Estimated by a model fitted to DFT

compound, functional, remark, result
tetragonal CuAl₂(101)/cubic RbBr(100) stack, surrogate r2SCAN+rVV10, this method failed a lab check: work of separation, work of separation (WoS) 0.26 J m⁻²
Pm-3m ZrRh3(100) on R-3m Ca2AsI(10-14), surrogate r2SCAN+rVV10, this method failed a lab check: work of separation, work of separation (WoS) 1.91 J m⁻²
tetragonal TiAl(101)/rhombohedral ZnGeO₃(0001) stack, surrogate r2SCAN+rVV10, this method failed a lab check: work of separation, work of separation (WoS) 1.71 J m⁻²
Rh(111) bonded to TaN-terminated TaN(11−21) (ε-TaN type), surrogate r2SCAN+rVV10, "this method has passed no lab check, and failed one on pairs that react", interfacial cleavage energy 4.08 J m⁻²
cubic CoAl(100)/hexagonal Ti₂InN(0001) stack, surrogate r2SCAN+rVV10, -, work of separation (WoS) 5.7 J m⁻²
P63/mmc Ta2AlC(0001) on Pnma Sr2Si(100), surrogate r2SCAN+rVV10, this method failed a lab check: work of separation, work of separation (WoS) 1.39 J m⁻²
orthorhombic CuSe₂(010)/cubic PbSe(100) stack, surrogate r2SCAN+rVV10, this method failed a lab check: work of separation, work of separation (WoS) 0.41 J m⁻²
Cmcm Zr3AlN(010) on Pm-3m PrHg(110), surrogate r2SCAN+rVV10, -, work of separation (WoS) 2.5 J m⁻²